Properties predicted by machine learning for possibly hypothetical materials:

According to ML-r2SCAN+rVV10 shifted to the HSE06 gap, KAl21Cu3AsSe4S32 (I-42m) has an onset of direct absorption at 10 per μm of 3.65 eV.
At the ML-DFT-r2SCAN level, Sc4RhPd2Au (R-3m, rhombohedral) shows an interband ε2 (1.25 eV) of 10.0.
According to ML-DFT-r2SCAN, YMg14Mn (Amm2) has a highest plasma frequency of 4.32 eV.
According to ML-DFT-r2SCAN, Fe2MnIn (F-43m, cubic) has a mean interband ε2 from 800 to 2500 nm of 19.8.
According to ML-r2SCAN+rVV10, Rb4ReTcCl10F2 (P21, monoclinic) has a distance to the next valence band of its spin of 0.032 eV.
At the ML-r2SCAN+rVV10 shifted to the HSE06 gap level, Rb2PaBr2Cl4 (I4/mmm, tetragonal) shows a refractive index at 589 nm (across c) of 1.68.
At the ML-DFT-r2SCAN level, a neutral vacancy on the beryllium sublattice in BeCdSn2As4 (I-4, tetragonal) (Be-rich) shows a unrelaxed formation energy of 2.47 eV.
According to ML-DFT-r2SCAN, KTi2SbO6 (Pma2, orthorhombic) (300 K) has a frequency below which heat is carried (50%) of 59.2 cm-1.